Approximate values: calculated results with some random noise added.

In this work, the barrier height for electrons going from Cd<sub>0.1875</sub>Mg<sub>0.8125</sub>Se to Hg<sub>0.25</sub>Cd<sub>0.75</sub>S for the Mg<sub>0.8125</sub>Cd<sub>0.1875</sub>Se–Cd<sub>0.75</sub>Hg<sub>0.25</sub>S heterointerface grown on InP(001) at the approximate HSE06+SOC level is about -1.13 eV.
The table lists the approximate HSE06+SOC barrier height for electrons going from In<sub>0.5625</sub>Al<sub>0.4375</sub>As<sub>0.625</sub>P<sub>0.375</sub> to In<sub>0.875</sub>Ga<sub>0.125</sub>As<sub>0.6875</sub>P<sub>0.3125</sub> for the In<sub>0.5625</sub>Al<sub>0.4375</sub>As<sub>0.625</sub>P<sub>0.375</sub>–In<sub>0.875</sub>Ga<sub>0.125</sub>As<sub>0.6875</sub>P<sub>0.3125</sub> heterointerface grown on InP(001) as -0.76 eV.
The approximate HSE06+SOC value of the barrier height for electrons going from GaSb to InAs for GaSb/InAs on In0.0625Al0.9375Sb(001) is -0.9 eV.
We consider the MgTe<sub>0.8125</sub>S<sub>0.1875</sub>–Mg<sub>0.4375</sub>Cd<sub>0.5625</sub>Te heterointerface grown on CdTe(001), for which the approximate HSE06+SOC barrier height for electrons going from MgS<sub>0.1875</sub>Te<sub>0.8125</sub> to Cd<sub>0.5625</sub>Mg<sub>0.4375</sub>Te is about -0.4 eV.
We consider the SrTiO<sub>3</sub>–AgSb<sub>0.25</sub>Nb<sub>0.75</sub>O<sub>3</sub> heterointerface grown on AgNb<sub>0.75</sub>Sb<sub>0.25</sub>O<sub>3</sub>(001) (remark: this method failed a lab check: barrier for electrons), for which the approximate dielectric-dependent hybrid+SOC barrier height for electrons going from SrTiO<sub>3</sub> to AgNb<sub>0.75</sub>Sb<sub>0.25</sub>O<sub>3</sub> is -0.76 eV.
